Estimates, from a fitted model

ML-estimated elastic constant C12 [GPa]:
tetragonal Cs3BeF5 (P4/ncc) | 14
Fe0.5Mn0.5 | 90
Fe0.39Ni0.61 | 140
Hf0.8Y0.2O1.909 | 110
HoNi2B2O | 130
MoN0.931C0.049 | 210
Sn1.9Sb5.1Mo3 | 74
Tb3Co29Si4As10 | 110
BeCuTe2 | 49
WGe | 150
Fe0.7Zn0.3O | 120
SiAu3 | 120
SnMg0.6Sb0.4O3 | 100
In0.87Ag0.046Cu0.1Pd0.984 | 100
F2 | 3.6
Ba2FeBrF6 | 35
Sr0.9Tb0.1 | 11
Pt3B2(SiO4)3 | 110
Ni0.9977Pd0.0023 | 150
Ca21Pd25 | 48
LaCsO2 | 54
MoTa | 160
SrLiF3 | 42
In2Os3 | 170
Na3Y3ClF15 | 38
TbNO4 | 45
tetragonal C2Cr5Ge (I4/mcm) | 120
cubic Mn2.43Fe0.47Ca0.084Sr0.036Al1.98Si3O12 (Ia-3d) | 110
BiS | 32
F4RbY | 28
CuIrCl6 | 12
BaEuS2 | 16